Estimates for ideal, clean interfaces

- Cu2SnTe3(101) (Imm2) on Sb(0001) (R-3m): surrogate r2SCAN+rVV10 ideal work of separation 0.51 J/m²
- Ti3AlN(110) (Pm-3m) on NbP(101) (I41md): surrogate r2SCAN+rVV10 ideal work of separation 4.54 J/m²
- CoSi(100) (P213) on ZrRu(100) (Pm-3m): surrogate r2SCAN+rVV10 ideal work of separation 4.03 J/m²
- P4/mmm CuAu(110) on Fd-3m MgCu2(111): surrogate r2SCAN+rVV10 ideal work of separation 2.91 J/m²
- ThP(100) (Fm-3m) on YSi2(11-20) (P6/mmm): surrogate r2SCAN+rVV10 ideal work of separation 1.36 J/m²
- Sn(100) (I41/amd) on V(110) (Im-3m): surrogate r2SCAN+rVV10 ideal work of separation 3.03 J/m²
- K(110) (Im-3m) on LaRh2(100) (Fd-3m): surrogate r2SCAN+rVV10 ideal work of separation 1.02 J/m²
- Pm-3m ScRh3(111) on C2/c SnNb2O6(100): surrogate r2SCAN+rVV10 (remark: this method failed a lab check: work of separation) ideal work of separation 1.74 J/m²
- W2B(101) (I4/mcm) on CaTiO3(001) (Pnma): surrogate r2SCAN+rVV10 (remark: this method failed a lab check: work of separation) ideal work of separation 2.31 J/m²
- TmAu(100) (Pm-3m) on MgCu2(111) (Fd-3m): surrogate r2SCAN+rVV10 ideal work of separation 2.85 J/m²
- Pb(100) (Fm-3m) on Al2O3(0001) (R-3c): surrogate r2SCAN+rVV10 (remark: this method failed a lab check: work of separation) ideal work of separation 0.83 J/m²
- Fd-3m MgCu2(111) on R32 Ni3Se2(01-12): surrogate r2SCAN+rVV10 ideal work of separation 1.57 J/m²